Y2MnGeO6 (P2_1/c) by ML-r2SCAN+U -> shear modulus 80 GPa